Surrogate-model predictions

Q: What does ML-predicted HSE06 give for a single H interstitial next to Se at a site normally held by O in monoclinic HfO2 (P21/c)?
A: The binding energy of the pair in charge state +1 is 0.35 eV.